A machine-learned model estimated all of the following values to approximate the stated functional; they are not calculations or measurements. Some random noise has been added.

The dopant segregation energy for Mg substituting for Ge at the junction of LaCu2 and Ge(110) (remark: an idealized interface), according to ML-predicted r2SCAN, is -1.9 eV.
Density functional theory with ML-predicted HSE06 puts the binding energy (drop in energy from two distant neutral defects to one neutral pair) for the first-neighbour pair formed by the Ca-on-B substitution and a single Mn interstitial in zinc-blende BAs at 2.8 eV.
The value we adopt for the ML-predicted r2SCAN relaxed separation work of a layer of W(110) on a substrate of N-ended tungsten carbide-type TaN(10-12) with an amount of F equivalent to 0.75 ML sandwiched between them (remark: not checked against measurements) is 0.6 J/m².
With the ML-predicted HSE06 functional, the pair binding energy (neutral charge states, negative if unbound) for Cu at an interstitial site and an interstitial Ni atom on neighbouring sites in SiGe works out to 0.6 eV.
The work of separation for an interface holding C impurities at 6.0e14 cm⁻² between Ni(111) and scheelite-type SrMoO4(001) (remark: not checked against measurements), according to ML-predicted r2SCAN, is 0.65 J/m².
Entry for a single Zn interstitial at the junction of Ru2Si (Co2Si type) and SiGe(110) (remark: an idealized interface): ML-predicted r2SCAN interface segregation energy (referenced to the dopant inside the semiconductor, negative if the best interface site attracts it) = -1.9 eV.
The ML-predicted HSE06 binding energy (neutral pair relative to its separate neutral parts, positive if bound) for Si on the O sublattice and the S-on-O substitution in adjacent positions in the polar orthorhombic HfO2 lattice is 0.1 eV.
